A fitted model's guesses for possibly hypothetical materials (not simulated directly)

ML-r²SCAN run on a-Zr-Nb-Ta-Ge-O (cation ratio Zr:Nb:Ta:Ge = 33:30:25:12) (remark: a learned potential made the glass) finished: low-frequency dielectric constant = 19